# Neural-network predictions for known or invented materials (not first-principles results)

| Crystal | Symmetry | System | Theory | E_surf [J/m2] |
|---|---|---|---|---|
| LaCd3As3 | P63/mmc | (30-31) surface | ML-r2SCAN | 0.60 |
| Sc3RhAl4 | I4/mmm, #139 | (110)-oriented surface | ML-r2SCAN | 1.47 |
| La6Cr23 | Fm-3m, #225 | (111)-oriented surface | ML-r2SCAN | 1.25 |
| MnNiPd14 | P4/mmm, #123 | (103)-oriented surface | ML-r2SCAN | 1.68 |
| Y2Sc17 | R-3m, #166 | (10-11)-oriented surface | ML-r2SCAN+rVV10 | 1.37 |
| Ga9Ni6Ir20Au5 | Cmcm | (111) surface | ML-r2SCAN+rVV10 | 2.25 |
| Ba8Rh2Ir | C2/m, #12 | (203)-oriented surface | ML-r2SCAN+rVV10 | 0.36 |
| YOs2SiC | Cmcm, #63 | (001)-oriented surface | ML-r2SCAN+rVV10 | 2.59 |
| O3Ir2 | I4/mmm, #139 | (312)-oriented surface | ML-PBEsol | 1.41 |
| FeGe15Te16 | Fmm2, #42 | (010)-oriented surface | ML-r2SCAN+rVV10 | 0.35 |
| ErTl2Cd | Fm-3m, #225 | (211)-oriented surface | ML-LDA | 0.91 |
| Ta7Ti4OsO24 | Pmmm | (311) surface | ML-r2SCAN | 1.25 |
| Pt8Sb2As | P4/mmm, #123 | (100)-oriented surface | ML-r2SCAN | 0.93 |
| Mn6S | P-1, #2 | (001)-oriented surface | ML-r2SCAN | 1.06 |
| Rb2GeSe3 | Pnma | (112) surface | ML-r2SCAN | 0.22 |
| Ag2MgGeS4 | I-42m, #121 | (001)-oriented surface | ML-r2SCAN+rVV10 | 0.54 |